Approximate values: calculated results with some random noise added.

Our approximate DFT (r2SCAN) estimate of the transition level above valence band (0/-1) for a N substitutional on O (NO) in cubic scandia (Ia-3) is about 1.33 eV.
If you need the transition level above valence band (+4/+2) for an O monovacancy adjacent to a N substitutional on O (VO–NO) in rutile germania (remark: N_O–v_O(+4) may not be converged), approximate DFT (r2SCAN) gives -1.2 eV.
Approximate hybrid DFT (HSE06) puts the transition level above valence band (+1/0) for B on Ga's site next to interstitial F in wurtzite GaN (P63mc) (remark: B_Ga–F_i(+1) can rearrange into a lower defect; B_Ga–F_i can rearrange into a lower defect; the host may rearrange around B_Ga–F_i(+1)) at about 1.17 eV.
System: a Ti substitutional on Si adjacent to a Sc substitutional on Si (TiSi–ScSi) in 4H-silicon carbide; functional: approximate DFT (r2SCAN); transition level above valence band (0/-1): about -0.07 eV.
We report the approximate hybrid DFT (HSE06) transition level above valence band (0/-1) for a Hf monovacancy adjacent to a Ti substitutional on Hf (VHf–TiHf) in monoclinic hafnia (remark: the host may rearrange around Ti_Hf–v_Hf(0); the host may rearrange around Ti_Hf–v_Hf(-1); Ti_Hf–v_Hf can rearrange into a lower defect) as 2.05 eV.
Note on a Zn monovacancy (VZn) in zinc(II) selenide (ZnSe): transition level above valence band (0/-1) with approximate hybrid DFT (HSE06) is 0.46 eV.
